Machine-learning estimates, not calculations

sulvanite-type Cu3VSe4 (110) on a mullite-type Bi2Al4O9 (010) substrate / ML-estimated r2SCAN+rVV10 / work of separation: 0.8 J/m²
Fd-3m ZrMo2(110) on P4/nmm WO3(001) / ML-estimated r2SCAN+rVV10 (remark: this method failed a lab check: work of separation) / work of separation: 2.5 J/m²
hexagonal LaGa2 (10-11) on a tetragonal Co2B (110) substrate / ML-estimated r2SCAN+rVV10 / work of separation: 3.3 J/m²
cubic Mo3Ga (110) on a full-Heusler Co2FeSi (110) substrate / ML-estimated r2SCAN+rVV10 / work of separation: 5.5 J/m²
body-centered cubic Ta (100) on a cubic PrH2 (110) substrate / ML-estimated r2SCAN+rVV10 / work of separation: 2.3 J/m²
cubic Laves phase MgCu2 (110) on an orthorhombic CoGe2 (201) substrate / ML-estimated r2SCAN+rVV10 / work of separation: 2.6 J/m²
tetragonal ZnSiAs2 (110) on a cubic GaP (110) substrate / ML-estimated r2SCAN+rVV10 / work of separation: 1.9 J/m²
cubic TmAu (110) on a rhombohedral KDyS2 (10-14) substrate / ML-estimated r2SCAN+rVV10 (remark: this method failed a lab check: work of separation) / work of separation: 1.3 J/m²
L12-ordered CuAu3 (110) on an orthorhombic AlGaN2 (100) [wurtzite (11-20)] substrate / ML-estimated r2SCAN+rVV10 (remark: this method failed a lab check: work of separation) / work of separation: 1.9 J/m²
Pt (001)–V-terminated V3Si (001) (A15 structure) interface / ML-estimated r2SCAN+rVV10 (remark: this method has passed no lab check, and failed one on pairs that react) / work of separation: 5.9 J/m²
trigonal Te (10-10) on a tetragonal CuBSe2 (110) substrate / ML-estimated r2SCAN+rVV10 / work of separation: 0.3 J/m²
cubic Pd3Sn (110) on a B2 PrCd (100) substrate / ML-estimated r2SCAN+rVV10 / work of separation: 3.7 J/m²